Surrogate-model predictions

Cmcm HfSi2(010)/P42/nmc ZrO2(100) junction | ML-r2SCAN+rVV10 (remark: this method failed a lab check: work of separation) | ideal work of separation (W_sep) 2.67 J/m²
Zn(0001)/MoO2(100) interface | ML-r2SCAN+rVV10 (remark: this method has passed no lab check, and failed one on pairs that react) | separation work 0.76 J/m²
R-3m NaInS2(10-14)/Fd-3m Ge(110) junction | ML-r2SCAN+rVV10 | ideal work of separation (W_sep) 0.63 J/m²
P-3m1 ZrS2(0001)/Fd-3m Si(100) junction | ML-r2SCAN+rVV10 | ideal work of separation (W_sep) 0.84 J/m²
P4/mbm Hf3Si2(100)/Immm K2PtS2(011) junction | ML-r2SCAN+rVV10 (remark: this method failed a lab check: work of separation) | ideal work of separation (W_sep) 1.11 J/m²
Fd-3m MgCu2(100)/I41md NbP(001) junction | ML-r2SCAN+rVV10 | ideal work of separation (W_sep) 3.58 J/m²
P-3m1 Ti2O(10-10)/P-3m1 Ag2F(01-11) junction | ML-r2SCAN+rVV10 | ideal work of separation (W_sep) 3.93 J/m²
Pm-3n Mo3Ga(100)/P-3m1 HfTe2(0001) junction | ML-r2SCAN+rVV10 | ideal work of separation (W_sep) 1.66 J/m²
P42/n Hf3Ge(100) on Fd-3m Ge(100) | ML-r2SCAN+rVV10 (remark: this method failed a lab check: work of separation) | ideal work of separation (W_sep) 3.16 J/m²
Pm-3n Nb3Au(100)/Cmcm HfSi2(010) junction | ML-r2SCAN+rVV10 | ideal work of separation (W_sep) 4.46 J/m²
Zn(0001)/ReB2(11−20) interface | ML-r2SCAN+rVV10 (remark: this method has passed no lab check, and failed one on pairs that react) | separation work 2.83 J/m²
Fm-3m Ag(111) on Cmc21 Ge2ON2(100) | ML-r2SCAN+rVV10 (remark: this method failed a lab check: work of separation) | ideal work of separation (W_sep) 2.1 J/m²
Pnma ThS2(100) on Pnnm CaCl2(110) | ML-r2SCAN+rVV10 | ideal work of separation (W_sep) 0.75 J/m²
Cmc21 Si2N2O(100)/P63/mmc BaNiO3(10-10) junction | ML-r2SCAN+rVV10 | ideal work of separation (W_sep) 2.06 J/m²
P42/mnm FeGa3(101)/P-3m1 MgCl2(0001) junction | ML-r2SCAN+rVV10 | ideal work of separation (W_sep) 0.21 J/m²
I4/mmm SrGa4(112)/F-43m ScPdSb(100) junction | ML-r2SCAN+rVV10 (remark: this method failed a lab check: work of separation) | ideal work of separation (W_sep) 1.72 J/m²
Fm-3m CaF2(111)/R-3m RbHoS2(0001) junction | ML-r2SCAN+rVV10 | ideal work of separation (W_sep) 0.16 J/m²
I-4 ZnIn2Te4(100)/Fm-3m PbF2(110) junction | ML-r2SCAN+rVV10 | ideal work of separation (W_sep) 0.23 J/m²
Pm-3m RuAl(110)/R-3m TlBiS2(10-14) junction | ML-r2SCAN+rVV10 (remark: this method failed a lab check: work of separation) | ideal work of separation (W_sep) 1.91 J/m²
Fm-3m HfO2(110)/C2/c BiO2(100) junction | ML-r2SCAN+rVV10 | ideal work of separation (W_sep) 1.4 J/m²
La(001)/Na2O(110) interface | ML-r2SCAN+rVV10 (remark: this method failed a lab check: a work of adhesion's change between two substrates) | separation work 1.36 J/m²
Fm-3m TiN(100)/P-3m1 Ti2O(01-11) junction | ML-r2SCAN+rVV10 | ideal work of separation (W_sep) 2.39 J/m²
Cmcm LaRh(010)/R-3m LaCuO2(01-12) junction | ML-r2SCAN+rVV10 (remark: this method failed a lab check: work of separation) | ideal work of separation (W_sep) 1.15 J/m²
Pmn21 AgCu2PS4(010)/Pmn21 Cu2ZnSiS4(010) junction | ML-r2SCAN+rVV10 | ideal work of separation (W_sep) 0.78 J/m²